Formula	Symmetry	Method	Debye sound velocity v$_D$ [km/s]
MoTa$_4$S$_4$	I4/m	ML-r2SCAN	3.04
MnVSi	Pnma	ML-r2SCAN	4.66